Estimates, from a fitted model

# ML-estimated band gap [eV]; ML-estimated melting point [kelvin]
CsLi0.11W1.89O6: 3.34 1334
Rb2AsPtI9: 1.35 594
Mn2PbS3: 1.59 1368
ZnInAlSe4: 2.53 1383
I2Te: 1.48 544
SmW4Se12: 0.77 1342
Ce2Mn2O7: 1.74 1955
Nb0.08Cr1.92CoSe4: 0.63 1287